Estimated by a model fitted to DFT

zinc-blende GaAs (F-43m), Ga on As's site next to Ge on Ga's site / ML-predicted HSE06 / binding energy (> 0 is attractive) for Fermi energy at the conduction band edge: 1.16 eV
monoclinic ZrO2, pair made of a Cu interstitial and substitutional W on the Zr site (Cu_i–W_Zr) / surrogate HSE06 / binding energy (> 0 is attractive) for W_Zr^{0} + Cu_i^{+} -> (W_Zr–Cu_i)^{+}: 0.42 eV